Approximate values: calculated results with some random noise added.

In this work, the valence band discontinuity ΔE$_{v}$ (positive if higher in the first layer) for a β-Al$_{1.25}$In$_{0.5}$Ga$_{0.25}$O$_{3}$/β-Ga$_{1.75}$In$_{0.25}$O$_{3}$ heterostructure (substrate: β-In$_{0.25}$Ga$_{1.75}$O$_{3}$($\bar{2}$01)) (remark: this method failed a lab check: barrier for holes) at the approximate dielectric-dependent hybrid with spin–orbit coupling level is about -0.1 eV.
In approximate r2SCAN+rVV10 with HSE06 band edges, the Schottky barrier height for holes associated with Ta$_{2}$N(11$\bar{2}$$\bar{1}$) on a LiAlSi(110) substrate (remark: this method failed a lab check: a barrier's change between two metals on one substrate) is -0.2 eV.
Here the segregation energy per point defect for a Σ19(331) rhodium grain boundary containing an interstitial sulfur impurity at site 1 is given by approximate r2SCAN (Ansatz, on a learned potential's structure, mesh ang: 20) as about -1.71 eV.
Question: For MoSi$_{2}$N$_{4}$ monolayer/PdTe$_{2}$, what is the unrelaxed work of adhesion in approximate r2SCAN+rVV10? Answer: about 0.20 J/m².
For reference, the approximate HSE06 with spin–orbit coupling valence band discontinuity ΔE$_{v}$ (positive if higher in the first layer) for a Ga$_{0.125}$Al$_{0.875}$Sb/InAs heterostructure (substrate: GaSb(001)) is about 0.46 eV.
Going by approximate r²SCAN, the segregation energy per point defect for a Σ5(310) grain boundary in Cu with C in hole 2 should be about -0.9 eV.
Density functional theory with approximate r2SCAN (VASP, unrelaxed) puts the electron Schottky barrier shift Δφ$_{Bn}$ for substitutional In on Si site 1 (3 Ti and 3 Si neighbors) in layer 1 of the a-Ti$_{0.50}$Si$_{0.50}$/Si interface (sample 11) at 0.04 eV.
For Br in Au at 600 K, we find the approximate r²SCAN grain boundary segregation energy for the lowest-energy site to be about -0.82 eV.
The approximate r2SCAN+rVV10 with HSE06 band edges result for the conduction band discontinuity ΔE$_{c}$ (positive if higher in the top layer) of a PbFI/BiClTe van der Waals heterostructure is about -0.22 eV.
The energy for In-site substitution in the In$_{0.5}$Al$_{0.5}$As interior with respect to the main interfacial site for Ge in place of Al or In at the interface of In0.5Al0.5As on InP(001) (1.43×10¹⁴ per cm²), according to approximate HSE06, is 0.05 eV.
With exchange and correlation described by approximate PBE0, the transition level ε(+1/0) measured from the VBM for the ($\mathrm{Y_{Hf}}$ + $\mathrm{P_{Si}}$) complex in zircon-type HfSiO$_{4}$ is about -0.2 eV.
The transition level ε(−2/−4) measured down from the CBM obtained with approximate HSE06 for the ($\mathrm{N_{i}}$ + $\mathrm{F_{O}}$) complex in monoclinic HfO$_{2}$ (remark: F_O–N_i(-2) can rearrange into a lower defect; F_O–N_i can rearrange into a lower defect; at or just beyond a band edge in HSE06) is about -0.19 eV.
System: the ($\mathrm{Ga_{i}}$ + $\mathrm{Ca_{Ga}}$) complex in GaN; functional: approximate r²SCAN; complex binding energy for $\mathrm{Ca_{Ga}}$′ + $\mathrm{Ga_{i}}^{•}$ -> ($\mathrm{Ca_{Ga}}$-$\mathrm{Ga_{i}}$)$^{×}$ (isolated defects minus complex): 0.61 eV.
Entry for the ($\mathrm{F_{O}}$ + $\mathrm{Al_{Hf}}$) complex in ferroelectric orthorhombic HfO$_{2}$: approximate HSE06 complex binding energy for neutral defects (isolated defects minus complex) = 5.05 eV.
If you need the energy of the highest saddle point for an impurity jump for vacancy-mediated Pd diffusion on the Rh sublattice in Rh, approximate r²SCAN gives 1.64 eV.
The table lists the approximate PBE0 transition level ε(−3/−4) measured from the VBM for Ca on Y's site next to a vacancy of Y in cubic Y2O3 (Ia-3) (remark: Ca_Y–v_Y(-4) may not be converged) as 2.5 eV.
